# Approximate values from a learned model for real and hypothetical materials

ML-r2SCAN+rVV10 with HSE06 band edges run on trigonal titania [P-3m1, No. 164], Al atom occupying a Ti lattice site, at the chemical potential limit most favorable to the defect (remark: further charges may be stable) finished: E_form (EF at midgap) = 0.64 eV
ML-HSE06 on a learned potential's paths run on Mg2BrN3O12 [Cc], Mg migration by the interstitial mechanism, charge: 2, path: the easiest finished: diffusion barrier = 0.65 eV
ML-r2SCAN+rVV10 run on TaB(101)/Ta(110) interface (remark: this method failed a lab check) finished: work of separation W_sep = 4.90 J m⁻²
ML-r2SCAN run on largely disordered Mo3La on an a-ZrO2 substrate (remark: a learned potential made the glass) finished: work of adhesion Wad for rigid separation = 3.79 J m⁻²
ML-r2SCAN+rVV10 run on tetragonal Sn(100) deposited on cubic BaS(100) (remark: this method failed a lab check) finished: work of separation W_sep = 0.52 J m⁻²
ML-r2SCAN with HSE06 band edges run on CdZnTe2(001)/Mo2B interface (remark: this method failed a lab check) finished: electron barrier height = 0.86 eV
ML-r2SCAN run on monoclinic Co3Al5 [P2/m, No. 10] finished: K0 = 147 GPa
ML-r2SCAN run on orthorhombic Sr2IrSi [Pnma, No. 62] finished: estimated band gap = 0.00 eV
ML-HSE06 run on monoclinic aluminium oxide [C2/m, No. 12], Mg atom occupying an Al lattice site (remark: further charges may be stable) finished: trap level Et − Ev (−/0) = 0.62 eV
ML-r2SCAN run on amorphous Si0.58Al0.28Ca0.14O1.72 (remark: a learned potential made the glass) finished: εs = 5.95
ML-r2SCAN+rVV10 run on F5Au2Ga5 [C2/m] finished: rigidity modulus = 26.2 GPa
ML-r2SCANh run on monoclinic La2AlN3 [C2/c, No. 15] finished: electronic dielectric constant = 6.78
ML-r2SCAN run on orthorhombic TiMg2Cu [Pmmn, No. 59] finished: ħω_p = 3.04 eV
ML-r2SCAN run on hexagonal cobalt metal [P63/mmc, No. 194], isolated Ni solute atom finished: solution energy relative to the elemental solute = 0.08 eV
ML-r2SCAN+rVV10 with HSE06 band edges run on MoSi2(110)/ZrS3 monolayer contact (remark: this method failed a lab check) finished: electron barrier height = 0.10 eV
ML-r2SCAN run on LuCu8PO16 [P21/c] finished: hole eff. mass = 6.3 m₀